Estimates, from a fitted model

Hi all, just a reminder that the ML-estimated thermal conductivity of the barium silver selenide BaAg$_{2}$Se$_{2}$ is 0.332 W/(m K).